Estimated by a model fitted to DFT

{"compound": "monoclinic hafnium oxide", "space_group": "#14", "system": "Nᵢ-N_O complex", "method": "ML-estimated HSE06", "complex binding energy for N_O⁰ + Nᵢ⁺² → (N_O-Nᵢ)⁺² (isolated defects minus complex) [eV]": 2.49}